# Neural-network predictions (not calculations)

formula & theory & remark & electron barrier from the first layer into the second [eV] \\
\hline
In$_{0.1875}$Al$_{0.625}$Ga$_{0.1875}$P/ZnTe heterojunction, strained to GaAs (001) & ML-HSE06 with spin–orbit coupling & this method failed a lab check & 0.60 \\
Si$_{0.46875}$Ge$_{0.40625}$Sn$_{0.125}$/In$_{0.25}$Ga$_{0.75}$P heterojunction, strained to GaAs (110) & ML-HSE06 with spin–orbit coupling & this method failed a lab check & 0.38 \\
Al$_{0.875}$Ga$_{0.125}$As/In$_{0.1875}$Ga$_{0.8125}$As$_{0.4375}$P$_{0.5625}$ heterojunction, strained to GaAs (001) & ML-HSE06 with spin–orbit coupling & this method failed a lab check & -0.04 \\
In$_{0.0625}$Ga$_{0.9375}$As$_{0.8125}$P$_{0.1875}$/In$_{0.75}$Al$_{0.25}$As$_{0.4375}$P$_{0.5625}$ heterojunction, strained to GaAs (110) & ML-HSE06 with spin–orbit coupling & this method failed a lab check & -0.01 \\
In0.375Al0.625As0.625P0.375/In0.3125Ga0.6875As0.8125P0.1875 on Ge(001) & ML-HSE06 with spin–orbit coupling & this method failed a lab check & -0.40 \\
In$_{0.25}$Al$_{0.5}$Ga$_{0.25}$N/Al$_{0.4375}$Ga$_{0.5625}$N heterojunction, strained to GaN (0001) & ML-HSE06 with spin–orbit coupling & this method failed a lab check & 0.67 \\
GaAs$_{0.1875}$P$_{0.8125}$/Zn$_{0.75}$Mg$_{0.25}$Se heterojunction, strained to AlAs$_{0.25}$P$_{0.75}$ (001) & ML-HSE06 with spin–orbit coupling & this method failed a lab check & -0.14 \\
In$_{0.5}$Ga$_{0.5}$P/In$_{0.1875}$Ga$_{0.8125}$As$_{0.75}$Sb$_{0.25}$ heterojunction, strained to GaAs (001) & ML-HSE06 with spin–orbit coupling & this method failed a lab check & -0.29 \\
GaAs0.5625P0.4375/Al0.6875Ga0.3125As0.5625P0.4375 on GaAs(001) & ML-HSE06 with spin–orbit coupling & this method failed a lab check & -0.20 \\
MgS/AlAs$_{0.375}$P$_{0.625}$ heterojunction, strained to GaAs (110) & ML-HSE06 with spin–orbit coupling & this method failed a lab check & -0.41 \\
Al$_{0.125}$Ga$_{0.875}$N/Mg$_{0.125}$Cd$_{0.125}$Zn$_{0.75}$O heterojunction, strained to ZnO (0001) & ML-HSE06 with spin–orbit coupling & this method failed a lab check & -0.61 \\
In$_{0.625}$Al$_{0.0625}$Ga$_{0.3125}$As/In$_{0.5625}$Al$_{0.4375}$P heterojunction, strained to In$_{0.5}$Al$_{0.5}$As (110) & ML-HSE06 with spin–orbit coupling & this method failed a lab check & 0.63 \\
Ge/Zn$_{0.9375}$Mg$_{0.0625}$S heterojunction, strained to Si$_{0.375}$Ge$_{0.625}$ (001) & ML-HSE06 with spin–orbit coupling & this method failed a lab check & 0.06 \\
InP/In$_{0.75}$Al$_{0.25}$As$_{0.9375}$P$_{0.0625}$ heterojunction, strained to InP (001) & ML-HSE06 with spin–orbit coupling & this method failed a lab check & -0.10 \\
In0.4375Al0.5625As0.25P0.75/In0.3125Ga0.6875P on GaAs(001) & ML-HSE06 with spin–orbit coupling & this method failed a lab check & 0.08 \\
Al0.6875Ga0.3125Sb/In0.1875Al0.8125As0.5Sb0.5 on InP(001) & ML-HSE06 with spin–orbit coupling & this method failed a lab check & 0.03 \\
In$_{0.1875}$Ga$_{0.8125}$As$_{0.4375}$Sb$_{0.5625}$/In$_{0.375}$Al$_{0.625}$As$_{0.75}$Sb$_{0.25}$ heterojunction, strained to Zn$_{0.8125}$Cd$_{0.1875}$S (110) & ML-HSE06 with spin–orbit coupling & this method failed a lab check & 0.02 \\
Si$_{0.78125}$Ge$_{0.21875}$/In$_{0.5}$Al$_{0.5}$As$_{0.5}$Sb$_{0.5}$ heterojunction, strained to GaSb (001) & ML-HSE06 with spin–orbit coupling & this method failed a lab check & 0.87 \\
Si0.1875Ge0.78125Sn0.03125/Si on Ge(001) & ML-HSE06 with spin–orbit coupling & this method failed a lab check & -0.79 \\
Si$_{0.21875}$Ge$_{0.78125}$/GaAs$_{0.8125}$P$_{0.1875}$ heterojunction, strained to GaAs (001) & ML-HSE06 with spin–orbit coupling & this method failed a lab check & 0.09 \\
Al$_{0.5625}$Ga$_{0.4375}$As$_{0.9375}$Sb$_{0.0625}$/GaAs$_{0.75}$P$_{0.25}$ heterojunction, strained to GaAs (110) & ML-HSE06 with spin–orbit coupling & this method failed a lab check & -0.20 \\
GaAs$_{0.25}$Sb$_{0.75}$/In$_{0.1875}$Al$_{0.25}$Ga$_{0.5625}$As$_{0.3125}$Sb$_{0.6875}$ heterojunction, strained to Al$_{0.1875}$Ga$_{0.8125}$Sb (001) & ML-HSE06 with spin–orbit coupling & this method failed a lab check & 0.18 \\
In$_{0.9375}$Ga$_{0.0625}$P/Al$_{0.75}$Ga$_{0.25}$As$_{0.75}$Sb$_{0.25}$ heterojunction, strained to InP (001) & ML-HSE06 with spin–orbit coupling & this method failed a lab check & 0.54 \\
In$_{0.8125}$Al$_{0.125}$Ga$_{0.0625}$As/In$_{0.25}$Al$_{0.75}$As$_{0.75}$Sb$_{0.25}$ heterojunction, strained to InAs (001) & ML-HSE06 with spin–orbit coupling & this method failed a lab check & 0.85 \\